About these data: all values are estimated by a machine-learned model of the named method and are neither calculated nor measured. Some random noise has been added.

The surrogate r2SCAN prediction for the bulk-to-interface transfer energy (dopant energy at the best interface site minus that in the semiconductor) of substitutional C on the Si site at the plane of contact between amorphous Ta0.7Ga0.3O2.2 and Si(001) (remark: an idealized interface; a learned potential made the glass) is -1.6 eV.
Next is a single B interstitial where Nb3Pt meets Si(110) (remark: an idealized interface), where surrogate r2SCAN puts the solute segregation energy (energy with the dopant at its preferred interface site less that with it in the semiconductor) at about -4.45 eV.
The surrogate r2SCAN data give the segregation energy for an interstitial B atom at the interface between SrSi and Si(110) (remark: an idealized interface) as -3.9 eV.
The surrogate r2SCAN functional places the interfacial segregation energy for N at a site normally held by Ge placed at the PtGe2-on-Ge(001) interface (remark: an idealized interface) at -1.5 eV.
The table lists the surrogate r2SCAN segregation energy (dopant energy at the best interface site minus that inside the semiconductor) for B occupying one Si site at the buried interface of Sr-covered Si(111) (remark: an idealized interface) as -0.6 eV.
What does surrogate r2SCAN give for the interface segregation energy (referenced to the dopant inside the semiconductor, negative if the best interface site attracts it) of an extra N atom between lattice sites at the SiGe(110) face beneath a layer of Gd (hcp) (remark: an idealized interface)? -3.7 eV.
Using surrogate r2SCAN, we find that the interface segregation energy (referenced to the dopant inside the semiconductor, negative if the best interface site attracts it) for interstitial W at an interface site in the Ca5Ge3 (relaxed from COD 1525750)/Si(001) stack (remark: an idealized interface) is -1.9 eV.
The segregation energy (minimum dopant energy over interface sites minus its energy within the semiconductor) obtained with surrogate r2SCAN for the Bi-on-Ge substitution at the Ge(110) face beneath a layer of VSi2 (remark: an idealized interface) is -1.54 eV.
Result for Co at an interstitial site at an interface site in the Nb/Si(001) stack (remark: an idealized interface), surrogate r2SCAN level, segregation energy (minimum dopant energy over interface sites minus its energy within the semiconductor): about -2.9 eV.
For Mo on Si(110) with an extra Ta atom between lattice sites at the interface (remark: an idealized interface), the surrogate r2SCAN segregation energy (energy change on moving the dopant from inside the semiconductor to its most stable interface site) is about -3.4 eV.
For the interface segregation energy for the Cr3Si/Si(001) interface with the Sn-on-Si substitution (remark: an idealized interface), the surrogate r2SCAN value is -0.6 eV.
